P-3m1 HfS2(0001) on Fd-3m Si(100), fit 3 | ML-r2SCAN+rVV10 with HSE06 band edges | valence-band edge of HfS2 above that of Si -0.80 eV
Fm-3m MgO(100) on Fm-3m CsF(110) | ML-r2SCAN+rVV10 with HSE06 band edges | valence-band edge of MgO above that of CsF 2.36 eV
Pnma SrHfO3(101) on I-42m Zr3GeO8(001) | ML-r2SCAN+rVV10 with HSE06 band edges | valence-band edge of SrHfO3 above that of Zr3GeO8 0.82 eV
Fm-3m Rb2TeCl6(100) on R-3m Ca2PI(0001) | ML-r2SCAN+rVV10 with HSE06 band edges | valence-band edge of Rb2TeCl6 above that of Ca2PI -0.63 eV
rhombohedral MnTiO3(0001)/rhombohedral SrUO4(01-12) interface | ML-r2SCAN+rVV10 with HSE06 band edges | valence-band edge of MnTiO3 above that of SrUO4 1.48 eV
tetragonal HfSiO4(110)/tetragonal ZnSnAs2(100) interface, lattice match 2 | ML-r2SCAN+rVV10 with HSE06 band edges | valence-band edge of HfSiO4 above that of ZnSnAs2 -4.63 eV
cubic SrS(100)/tetragonal SrO2(001) interface | ML-r2SCAN+rVV10 with HSE06 band edges | valence-band edge of SrS above that of SrO2 1.03 eV
P-4m2 InGaSb2(001) [zincblende (100)] on Pbam Bi2Al4O9(010) | ML-r2SCAN+rVV10 with HSE06 band edges | valence-band edge of InGaSb2 above that of Bi2Al4O9 3.28 eV
cubic ScN(100)/tetragonal TeO2(110) interface | ML-r2SCAN+rVV10 with HSE06 band edges | valence-band edge of ScN above that of TeO2 1.65 eV
cubic ZrCoBi(110)/tetragonal CuGaSe2(101) interface | ML-r2SCAN+rVV10 with HSE06 band edges | valence-band edge of ZrCoBi above that of CuGaSe2 0.23 eV
monoclinic MgMoO4(010)/hexagonal MoTe2(0001) interface | ML-r2SCAN+rVV10 with HSE06 band edges | valence-band edge of MgMoO4 above that of MoTe2 -2.83 eV
cubic Y3Al5O12(110)/cubic Gd2O3(110) interface | ML-r2SCAN+rVV10 with HSE06 band edges (remark: 4f levels left out) | valence-band edge of Y3Al5O12 above that of Gd2O3 -0.34 eV
tetragonal RuIn3(101)/orthorhombic BeSiN2(100) interface | ML-r2SCAN+rVV10 with HSE06 band edges | valence-band edge of RuIn3 above that of BeSiN2 2.58 eV
monoclinic InNbO4(010)/orthorhombic CsCuO(100) interface | ML-r2SCAN+rVV10 with HSE06 band edges | valence-band edge of InNbO4 above that of CsCuO -2.76 eV
tetragonal MgF2(110)/tetragonal BaO2(001) interface, lattice match 2 | ML-r2SCAN+rVV10 with HSE06 band edges | valence-band edge of MgF2 above that of BaO2 -5.55 eV
cubic InAs(110)/rhombohedral Bi2Se3(0001) interface | ML-r2SCAN+rVV10 with HSE06 band edges | valence-band edge of InAs above that of Bi2Se3 0.75 eV
trigonal Hf2N2S(0001)/tetragonal SrCu2O2(101) interface, lattice match 2 | ML-r2SCAN+rVV10 with HSE06 band edges | valence-band edge of Hf2N2S above that of SrCu2O2 0.27 eV
Immm LiC(011) on F-43m ScPdSb(110) | ML-r2SCAN+rVV10 with HSE06 band edges | valence-band edge of LiC above that of ScPdSb -3.97 eV
R-3m RbTbSe2(0001) on 6H SiC(0001)A, fit 2 | ML-r2SCAN+rVV10 with HSE06 band edges (remark: 4f levels left out) | valence-band edge of RbTbSe2 above that of SiC 1.67 eV
cubic BAs(100)/6H SiC(0001)B interface | ML-r2SCAN+rVV10 with HSE06 band edges | valence-band edge of BAs above that of SiC 2.07 eV
cubic PbS(100)/cubic NaF(100) interface | ML-r2SCAN+rVV10 with HSE06 band edges | valence-band edge of PbS above that of NaF 4.58 eV
cubic AlAs(110)/rhombohedral Sr2NI(10-11) interface, lattice match 2 | ML-r2SCAN+rVV10 with HSE06 band edges | valence-band edge of AlAs above that of Sr2NI -0.74 eV
orthorhombic SiS2(100)/trigonal HfSe2(0001) interface | ML-r2SCAN+rVV10 with HSE06 band edges | valence-band edge of SiS2 above that of HfSe2 -1.05 eV
rhombohedral AlF3(01-12)/orthorhombic Mg2SiO4(101) interface | ML-r2SCAN+rVV10 with HSE06 band edges | valence-band edge of AlF3 above that of Mg2SiO4 -3.77 eV
I4/mmm OsAl2(001) on P42/mnm TiO2(101) | ML-r2SCAN+rVV10 with HSE06 band edges | valence-band edge of OsAl2 above that of TiO2 2.27 eV
I4/mcm TlInSe2(110) on P63/mmc MoS2(0001) | ML-r2SCAN+rVV10 with HSE06 band edges | valence-band edge of TlInSe2 above that of MoS2 0.95 eV
orthorhombic Gd3NbO7(010)/cubic C(100) interface | ML-r2SCAN+rVV10 with HSE06 band edges (remark: 4f levels left out) | valence-band edge of Gd3NbO7 above that of C -0.68 eV
monoclinic Al2O3(100)/tetragonal BaTiO3(100) interface, lattice match 2 | ML-r2SCAN+rVV10 with HSE06 band edges | valence-band edge of Al2O3 above that of BaTiO3 -0.04 eV
cubic MgAl2O4(110)/tetragonal CuInSe2(110) interface | ML-r2SCAN+rVV10 with HSE06 band edges | valence-band edge of MgAl2O4 above that of CuInSe2 -3.29 eV
cubic NaCl(100)/orthorhombic CaZrO3(001) interface | ML-r2SCAN+rVV10 with HSE06 band edges | valence-band edge of NaCl above that of CaZrO3 -1.10 eV
cubic SrSe(100)/cubic BaS(100) interface | ML-r2SCAN+rVV10 with HSE06 band edges | valence-band edge of SrSe above that of BaS 0.46 eV
Pm-3m KMgF3(100) on P-3m1 SrMg2As2(0001), fit 2 | ML-r2SCAN+rVV10 with HSE06 band edges | valence-band edge of KMgF3 above that of SrMg2As2 -6.20 eV